Surrogate-model predictions

We ran ML-predicted HSE06 on N on C's site next to interstitial Na in C (Fd-3m) and found that its binding energy (positive if they attract) (between neutral defects) is 3.41 eV. When a Cu interstitial next to interstitial F in cubic BN is calculated with ML-estimated HSE06, the binding energy of the +2 complex is 0.97 eV. We ran ML-estimated HSE on the complex formed by a N vacancy and vanadium in an interstitial position in wurtzite AlN and found that its binding energy of the complex ((V_N-vanadium_i)^2- formed from V_N^2- + vanadium_i^0, energy released on pairing) is 3.37 eV. We ran estimated HSE06 on a lithium atom at an interstitial site beside lutetium in place of one gallium atom in wurtzite GaN and found that its stabilization energy of the pair in Lu_Ga(0) + Li_i(+1) → Lu_Ga–Li_i(+1) is 0.1 eV. We ran ML-HSE06 on Sn at a Hf site paired with a vacancy on the Hf site in polar orthorhombic HfO2 and found that its pair binding energy (Sn_Hf(-2) + v_Hf(-4) → Sn_Hf–v_Hf(-6)) is -0.72 eV. We ran surrogate HSE06 on a nearest-neighbor pair of a vacancy on the Zr site and N replacing an O atom in monoclinic ZrO2 (P21/c) and found that its binding energy (positive if they attract) (Fermi level at the host's own trapped hole's level) is 3.8 eV. We ran ML-HSE06 on O at an interstitial site in the first coordination shell of Be at a site normally held by Si in β-Si3N4 and found that its association energy for Be_Si(0) + O_i(0) → Be_Si–O_i(0) is 1.7 eV. We ran ML-estimated HSE06 on Ag on the Al sublattice adjacent to the W-on-Al substitution in alpha-Al2O3 (R-3c) and found that its binding energy associated with Ag_Al(-2) + W_Al(0) → Ag_Al–W_Al(-2) is 0.26 eV. When a single Ca atom replacing Si as a nearest neighbour of F at an interstitial site in α-quartz SiO2 is calculated with ML-estimated HSE06, the binding energy (positive if they attract) (Ca_Si(+1) + F_i(0) → Ca_Si–F_i(+1)) is 2.17 eV. We ran ML-predicted HSE06 on Cd on In's site next to Mg on In's site in bixbyite In2O3 (Ia-3) and found that its binding energy (positive if they attract) (Fermi level at the conduction band's bottom) is -0.37 eV. We ran estimated hybrid DFT (HSE06) on a pair made of vanadium in an interstitial position and Cr in an interstitial position in Si-I and found that its binding energy E<sub>b</sub> for Cr<sub>i</sub><sup>0</sup> + vanadium<sub>i</sub><sup>0</sup> → (Cr<sub>i</sub>-vanadium<sub>i</sub>)<sup>0</sup> (positive means attraction) is 1.11 eV. When the 1NN complex of the Sb-on-Ga substitution with F at an interstitial site in zinc-blende GaAs is calculated with ML-estimated HSE06, the binding energy (positive if they attract) (Sb_Ga(+2) + F_i(-1) → Sb_Ga–F_i(+1)) is 0.74 eV. We ran surrogate HSE06 on a complex of Hf at a site normally held by In and Al at a site normally held by Ga at nearest-neighbour separation in InGaZnO4 (P2/m) (an ordered alloy) and found that its association energy for Al_Ga(0) + Hf_In(+1) → Al_Ga–Hf_In(+1) is 0.06 eV. When one F atom in an interstitial position paired with the Si monovacancy at nearest-neighbour distance in 3C-SiC is calculated with ML-predicted HSE06, the binding energy (positive if they attract) (v_Si(0) + F_i(+1) → v_Si–F_i(+1)) is 3.2 eV. We ran ML-HSE06 on the La_Ga-V_Ga complex in β-Ga2O3 and found that its association energy for La_Ga(0) + v_Ga(-3) → La_Ga–v_Ga(-3) is 0.66 eV. We ran ML-estimated HSE06 on Br substituting for O next to a vacancy on the Cu sublattice in cuprite (Cu2O) and found that its binding energy (positive if they attract) (Br_O(+1) + v_Cu(-1) → Br_O–v_Cu(0)) is 2.16 eV. We ran surrogate HSE06 on a Ba atom occupying a Si site paired with substitutional Mg on the Si sublattice in zircon (ZrSiO4) and found that its stabilization energy of the pair in Ba_Si(0) + Mg_Si(0) → Ba_Si–Mg_Si(0) is 2.06 eV. We ran ML-predicted HSE06 on Cl on O's site next to interstitial Cu in cubic Sc2O3 and found that its binding energy for Cl_O(+1) + Cu_i(-1) → Cl_O–Cu_i(0) is 0.88 eV. We ran ML-HSE06 on a single La atom replacing Zr and Sc on the Hf sublattice on neighbouring sites in Hf0.5Zr0.5O2 in hafnia's polar orthorhombic form, with Hf and Zr in alternate (001) planes and found that its stabilization energy of the pair in La_Zr(-1) + Sc_Hf(-1) → La_Zr–Sc_Hf(-2) is -0.1 eV. We ran ML-estimated HSE06 on Y on Zn's site next to Zr on Zn's site in zinc-blende ZnSe (F-43m) and found that its energy gain upon Y_Zn(+1) + Zr_Zn(+2) → Y_Zn–Zr_Zn(+3) is -0.6 eV. We ran ML-HSE06 on Be on Ca's site next to Sc on Ca's site in fluorite CaF2 and found that its E_B (neutral) is 0.55 eV. We ran estimated HSE06 on In on Al's site next to interstitial C in rhombohedral LaAlO3 and found that its pair binding energy (In_Al(0) + C_i(+4) → In_Al–C_i(+4)) is 0.08 eV. When Se substituting for S paired with a Si_W substitution in 2H-WS2 is calculated with surrogate HSE06, the binding energy (positive if they attract) (Fermi level at the conduction band's bottom) is -0.04 eV. When one Be atom in place of a host Sr atom paired with a vacancy on the O sublattice at nearest-neighbour distance in tetragonal SrTiO3 is calculated with surrogate HSE06, the binding energy (positive if they attract) (between neutral defects) is 0.3 eV.